Estimates, from a fitted model

# ML-estimated band gap [eV]
Na2Ga2Ge0.92Sn0.08S6 | 3.20
Ge2H6Se | 4.23
Ag0.25Na0.75F | 5.27
Pd2As1.8Bi0.2Se5 | 1.11
Cr1.85Fe0.15O3 | 2.55
LiSiB5.96O0.04 | 2.31
KInSe0.05Te1.95 | 1.74
Sr0.03Ba0.97MnO3 | 2.41
Li2Ni0.85Zn0.15P2O7 (C2/c) | 4.91
Co0.05La0.95SCl | 2.93
HfZr2S6 | 1.73
Ti0.99V0.01S3 | 0.99
Sr2Ti5V3O18 | 1.93
Tb(CuS)3 | 1.64
CsPBaO4 | 6.89
Cu2RuSe4 | 0.46
LuLiSe2 | 2.93
NaPrTe6P2 | 1.12
AlAs0.55Sb0.45 | 1.68
KNdSiSe4 | 2.68
Al2Ag0.75Cu0.25Te3.5 | 2.00
Dy4CrBiS9 | 1.14
LiTi2AuO6 | 2.53
InHg4As1.63Br4.37 | 2.07
Ce0.15Bi1.85SI2O11 | 3.62
AsSeF (P21/c) | 2.40
Ho2ZrHg2S7 | 1.94
Li2In3AgSe6 | 1.82
SnH5CI1.18Br1.82N2 | 2.02
Sr7Mo4O19 | 3.70
Sr1.8Ba0.2V3Te5O18 | 2.37
Ga1.65Cu0.61S2.39 | 2.42